Surrogate-model predictions

{"formula": "monoclinic HfO2", "case": "substitutional N on the O site and Te substituting for O side by side", "xc": "surrogate HSE06", "remark": "shallow levels aren't counted", "thermodynamic charge transition level (+3/+1) from the valence band [eV]": 1.92}